Provenance: each value below was estimated by a machine-learned model emulating the named method, and none was calculated or measured. Some random noise has been added.

Within ML-predicted HSE06, the pair binding energy (energy of the isolated neutral defects minus that of the neutral pair) for As on the N sublattice and interstitial Zr side by side in cubic BN comes to -0.5 eV.
Density functional theory with ML-predicted HSE06 puts the binding energy (separated minus paired, all defects neutral) for monoclinic HfO2 containing interstitial Co and Si at a site normally held by Hf as nearest neighbours at about 2.1 eV.
Within the ML-predicted HSE06 approximation, the pair dissociation energy (energy needed to split the neutral pair into isolated neutral defects) for a single Zn interstitial paired with La occupying one Ga site at nearest-neighbour distance in GaSb takes the value 2.6 eV.
Question: For the 1NN complex of the Ni_Si substitutional defect with one Zr atom in place of a host Hf atom in hafnon, HfSiO4 (remark: all defects neutral), what is the binding energy in ML-predicted HSE06? Answer: 0.8 eV.
Estimated binding energy (separated minus paired, all defects neutral) for one Al atom in place of a host Mo atom as a nearest neighbour of one vanadium atom in an interstitial position in bulk 2H-MoS2 (ML-predicted HSE06): 1.86 eV.
ML-predicted HSE06 | a defect pair in Hf0.5Zr0.5O2 in hafnia's polar orthorhombic form, with Hf and Zr in alternate (001) planes with substitutional Re on the Hf site next to Te substituting for O (remark: all defects neutral) | pair binding energy | about 1.6 eV
Result for Sn occupying one Sr site with one C atom in an interstitial position as its nearest neighbour in tetragonal SrTiO3, ML-predicted HSE06 level, binding energy (energy released when two neutral defects form a neutral pair): about 3.1 eV.
The ML-predicted HSE06 functional places the pair binding energy for one Cu atom in an interstitial position adjacent to Sb on the Ga sublattice in InGaAs2 (remark: all defects neutral) at 0.56 eV.
Q: What is the ML-predicted HSE06 pair binding energy (neutral charge states, negative if unbound) for the Bi-on-O substitution paired with a single O vacancy at nearest-neighbour distance in bixbyite Y2O3? A: 3.5 eV.
